- Rb5Gd2Sc3O10 (space group C2/m): ML-r2SCAN+rVV10 shifted to the HSE06 gap α_dir(589 nm) 0.0 per μm